Rough figures, taken from calculations and perturbed at random.

Approximate HSE | Hf at the Si position paired with Hf at the Si position in α-quartz SiO2 | binding energy of the complex for neutral defects (positive means attraction) | about 0.16 eV
In the approximate HSE description of Ga at the In position paired with W at the In position in bixbyite In2O3 (Ia-3), the binding energy of the complex for neutral defects (positive means attraction) is -0.07 eV.
For reference, the approximate HSE binding energy of the complex for neutral defects (positive means attraction) for Be at the In position paired with an In monovacancy in zinc-blende InP (remark: Be_In–v_In(0) can rearrange into a lower defect; the host may rearrange around Be_In–v_In(0); Be_In–v_In can rearrange into a lower defect; v_In(0) can rearrange into a lower defect; the host may rearrange around v_In(0); v_In can rearrange into a lower defect) is about 1.54 eV.
The binding energy of the complex for neutral defects (positive means attraction) for Ca at the La position paired with Mg at the Al position in rhombohedral AlLaO3, according to approximate HSE, is about 0.9 eV.
We consider F at the O position paired with Si at the Hf position in m-HfO2, for which the approximate HSE binding energy of the complex for neutral defects (positive means attraction) is 1.4 eV.
The table lists the approximate HSE binding energy of the complex for neutral defects (positive means attraction) for interstitial N next to interstitial N in 4H-SiC (P63mc) (remark: N_i can rearrange into a lower defect) as about 3.3 eV.
If you need the binding energy of the complex for neutral defects (positive means attraction) for B on Ge's site next to Ga on Si's site in zinc-blende SiGe (F-43m, an ordered alloy), approximate HSE gives about -0.21 eV.
Result for Si at the Hf position paired with an O monovacancy in baddeleyite-type HfO2, approximate HSE level, binding energy of the complex for neutral defects (positive means attraction): 0.78 eV.
The approximate HSE value of the binding energy of the complex for neutral defects (positive means attraction) for Al at the Sn position paired with Nb at the Sn position in rutile SnO2 is 2.71 eV.
Question: For Zr at the In position paired with the O self-interstitial in c-In2O3, what is the binding energy of the complex for neutral defects (positive means attraction) in approximate HSE? Answer: about 0.90 eV.
What does approximate HSE give for the binding energy of the complex for neutral defects (positive means attraction) of B at the Mg position paired with B at the Mg position in rock-salt MgO? about 4.94 eV.
